Machine-learning estimates, not calculations

| Compound | Functional | Remark | Work of separation [J/m²] |
|---|---|---|---|
| AlB2-type YSi$_2$ (10$\bar{1}$0) deposited on LiPd (10$\bar{1}$1) | surrogate r²SCAN+rVV10 | - | 2.48 |
| C2/m Pt3Si(11-1) on I4/mcm TiSb2(112) | surrogate r²SCAN+rVV10 | - | 2.59 |
| Pm-3n V3Sb(110) on Aea2 Si2CN4(100) | surrogate r²SCAN+rVV10 | this method failed a lab check: work of separation | 3.16 |
| CoGe$_2$ (201) deposited on B$_{13}$C$_2$ (01$\bar{1}$2) | surrogate r²SCAN+rVV10 | - | 3.16 |
| Pm-3m FeRh(100) on P63/mmc Ti3SiC2(0001) | surrogate r²SCAN+rVV10 | - | 4.35 |
| film of CuZn (110) on Pd-terminated delafossite-type PdCoO$_2$ (0001) | surrogate r²SCAN+rVV10 | this method has passed no lab check, and failed one on pairs that react | 4.26 |
| LaPd$_3$ (100) deposited on BiOI (001) | surrogate r²SCAN+rVV10 | this method failed a lab check: work of separation | 0.8 |
| TiC (100) deposited on PtGe (011) | surrogate r²SCAN+rVV10 | - | 1.69 |
| MnPt (110) deposited on Bi$_2$O$_2$Se (101) | surrogate r²SCAN+rVV10 | this method failed a lab check: work of separation | 1.44 |
| R-3m Bi2Te3(0001) on Fm-3m CaF2(111) | surrogate r²SCAN+rVV10 | - | 0.2 |
| Nb$_2$B$_3$ (010) deposited on Ni$_3$C (10$\bar{1}$4) | surrogate r²SCAN+rVV10 | - | 5.4 |
| Zr$_3$O (0001) deposited on SrMg$_2$N$_2$ (0001) | surrogate r²SCAN+rVV10 | this method failed a lab check: work of separation | 1.69 |
| Mo$_5$Si$_3$ (110) deposited on Lu (0001) | surrogate r²SCAN+rVV10 | - | 3.66 |
| AlTi$_4$N$_3$ (0001) deposited on LaGaO$_3$ (100) | surrogate r²SCAN+rVV10 | this method failed a lab check: work of separation | 3.51 |
| Ni$_3$Ge (111) deposited on ZrB$_2$ (0001) | surrogate r²SCAN+rVV10 | - | 4.74 |
| Rh$_2$P (110) deposited on MoO$_3$ (100) | surrogate r²SCAN+rVV10 | this method failed a lab check: work of separation | 0.98 |
| NdZn (100) deposited on MoN (10$\bar{1}$0) | surrogate r²SCAN+rVV10 | - | 3.19 |
| R-3m Bi3Se4(0001) on P-31c Ti3O(0001) | surrogate r²SCAN+rVV10 | - | 3.26 |
| Ta$_2$Ni (110) deposited on Ag$_3$Sn (001) | surrogate r²SCAN+rVV10 | - | 3.28 |
| Li$_2$S (110) deposited on Sr$_2$Ta$_2$O$_7$ (010) | surrogate r²SCAN+rVV10 | - | 1.06 |
| Ni$_3$C (01$\bar{1}$2) deposited on MgTa$_2$O$_6$ (101) | surrogate r²SCAN+rVV10 | this method failed a lab check: work of separation | 1.4 |
| ZnV$_2$O$_6$ (001) deposited on ScAlN$_2$ (110) [wurtzite (10-10)] | surrogate r²SCAN+rVV10 | - | 2.11 |
| film of CuZn (110) on wurtzite-type BeO (10$\bar{1}$0) | surrogate r²SCAN+rVV10 | this method failed a lab check: a work of adhesion's change between two substrates | 0.66 |
| P63/mmc Ti2GaC(0001) on P-421m BaS3(100) | surrogate r²SCAN+rVV10 | this method failed a lab check: work of separation | 4.26 |